Estimated by a model fitted to DFT

Compound & Space group & Case & Method & Remark & Result \\
\hline
wurtzite AlN & P63mc & W on Al's site next to Zr on Al's site & ML-estimated HSE06 & shallow levels aren't counted & (3+/4+) thermodynamic transition level above the valence band edge 0.96 eV \\
monoclinic HfO2 & P21/c & In on Hf's site next to interstitial Ni & estimated HSE06 & - & binding energy (In$_{\mathrm{Hf}}$[1-] + Ni$_{\mathrm{i}}$[1-] -> (In$_{\mathrm{Hf}}$-Ni$_{\mathrm{i}}$)[2-], positive if bound) 0.29 eV \\